Neural-network predictions for real and hypothetical materials.

Calculations on NbCoSe$_4$ (space group Pmn2$_1$, no. 31) with ML-r2SCAN meta-GGA yield a ΔE$_f$ of -0.66 eV/atom.
With ML-HSE06 with spin–orbit coupling, we obtain for GaAs0.5P0.5/AlAs0.625P0.375 on GaAs(001) (remark: this method failed a lab check) a conduction-band offset (second layer minus the first layer) of -0.35 eV.
Calculations on ZrMnFeGe2 (space group I-4m2) with ML-r2SCAN meta-GGA yield a predicted E$_{gap}$ of 0.00 eV.
With ML-r2SCAN meta-GGA, we obtain for Mo$_{12}$TmGd$_7$O$_{48}$ (space group Cm, no. 8) (remark: without LO-TO splitting) a highest Γ-point phonon frequency of 992 cm⁻¹.
Calculations on Li6NbMo (space group Cm) with ML-r²SCAN, quasi-harmonic to first order yield an average linear CTE at room temperature (r2SCAN) of 25.1 ×10⁻⁶ K⁻¹.
With ML-r2SCAN meta-GGA, we obtain for K2TiHF7 (space group P21) an electronic dielectric constant of 2.00.
Calculations on the hexagonal LaZn$_5$ (11$\bar{2}$1)/monoclinic Ga$_2$O$_3$ (100) interface with ML-r²SCAN+rVV10 (remark: this method failed a lab check) yield a work of separation (WoS) of 1.05 J m⁻².
With ML-r2SCAN meta-GGA, we obtain for the PdCoV(120) surface (space group P$\bar{6}$2m, no. 189) an E$_{surf}$ of 2.08 J m⁻².
Calculations on Li3GeP7 (space group P21/m) with ML-r2SCAN meta-GGA (remark: without LO-TO splitting) yield a highest Γ-point phonon frequency of 493 cm⁻¹.
With ML-r²SCAN+rVV10, we obtain for a neutral S vacancy in Mg2S2Cl3 (space group C2) (S-rich) a ΔE$_f$ of 0.67 eV.
With ML-r²SCAN+rVV10 with HSE06 band edges, we obtain for cubic LiCl (100) on monoclinic AsS$_2$ (100) a valence-band offset (film minus the substrate) of -1.90 eV.
With ML-r2SCAN meta-GGA, we obtain for LaSc3OsC4 (space group C2/m) (remark: without LO-TO splitting) a highest Γ-point phonon frequency of 878 cm⁻¹.
With ML-r²SCAN+rVV10, we obtain for P63/m Ba4Ta2O9(10-12) on P-4m2 InGaP2(100) [zincblende (110)] (remark: this method failed a lab check) a work of separation (WoS) of 0.89 J m⁻².
Calculations on Ga(010) on YAlO3(100) (orthorhombic perovskite structure) with ML-r²SCAN+rVV10 with HSE06 band edges yield an n-type barrier height of 3.08 eV.
Calculations on Sr$_2$Na$_3$ClF$_6$ (space group R$\bar{3}$c, no. 167) with ML-r2SCAN meta-GGA yield a B$_0$ of 44.3 GPa.
With ML-r²SCAN+rVV10 with HSE06 band edges, we obtain for hexagonal LaCu$_2$ (10$\bar{1}$1)/trigonal CaMg$_2$As$_2$ (0001) (remark: this method failed a lab check) an n-type barrier height of 0.66 eV.
Calculations on La2NiRuSe6 (space group P21/c) with ML-HSE06 hybrid DFT yield a predicted E$_{gap}$ of 0.58 eV.
Calculations on SnIn$_6$Ca (space group Cmmm, no. 65) with ML-DFT (PBEsol) yield a ρ(300 K) of 22.6 μΩ cm.
With ML-r²SCAN+rVV10, we obtain for AsNH2 (space group Pmma) an elastic shear modulus of 13.9 GPa.
With ML-r²SCAN+rVV10 with HSE06 band edges, we obtain for cubic ZrN (100)/monoclinic Cu$_2$GeSe$_3$ (010) (remark: this method failed a lab check) an n-type barrier height of 0.14 eV.
Calculations on the Al$_{\mathrm{Ge}}$ defect in CuLa$_3$GeSe$_7$ (space group P6$_3$, no. 173) with ML-r²SCAN+rVV10 with HSE06 band edges (remark: further charges may be stable) yield a charge-state transition level (-/0) referenced to the VBM of 0.13 eV.
With ML-r2SCAN meta-GGA, we obtain for FeAl$_2$TiGe$_2$ (space group R3c, no. 161) a predicted E$_{gap}$ of 0.00 eV.
With ML-HSE06 hybrid DFT, we obtain for Li on Zn's site in ZnBeSe2 (space group I-42d) (remark: further charges may be stable) a charge-state transition level (-/0) referenced to the VBM of 0.14 eV.
Calculations on Si0.28125Ge0.71875/In0.0625Al0.4375Ga0.5As on Si(001) with ML-HSE06 with spin–orbit coupling (remark: this method failed a lab check) yield a conduction-band offset (second layer minus the first layer) of 0.15 eV.
Calculations on LiY6SiSe11 (space group P2/m) with ML-HSE06 hybrid DFT yield an electronic dielectric constant of 6.34.
With ML-r2SCAN meta-GGA, we obtain for InSc$_3$N (space group P4$_3$32, no. 212) a free-carrier plasma frequency of 2.22 eV.
With ML-r2SCAN meta-GGA, we obtain for NbTaZnSr$_3$O$_9$ (space group P3m1, no. 156) (remark: without LO-TO splitting) a highest Γ-point phonon frequency of 854 cm⁻¹.
With ML-HSE06 with spin–orbit coupling, we obtain for an In$_{0.75}$Ga$_{0.25}$As$_{0.5625}$P$_{0.4375}$/In$_{0.0625}$Al$_{0.8125}$Ga$_{0.125}$P heterostructure, coherently strained to (001)-oriented GaP (remark: this method failed a lab check) a valence-band offset (first layer minus the second layer) of 1.12 eV.
With ML-r²SCAN+rVV10, we obtain for the trigonal Hf$_2$N$_2$S (01$\bar{1}$1)/orthorhombic Sr$_3$GeO (100) interface (remark: this method failed a lab check) a work of separation (WoS) of 0.83 J m⁻².
Calculations on a W$_3$Ag electrode on SiO$_2$ with ML-r2SCAN meta-GGA (remark: a learned potential made the glass; this method failed a lab check) yield a Φ$_m$,eff of 3.97 eV.
With ML-HSE06 hybrid DFT, we obtain for interstitial H in GaN (space group P63mc) (remark: further charges may be stable) a charge-state transition level (0/+) referenced to the VBM of 2.94 eV.
With ML-r2SCAN meta-GGA, we obtain for the (001) surface of LaGaAg5Pt (space group P2/m) an E$_{surf}$ of 0.96 J m⁻².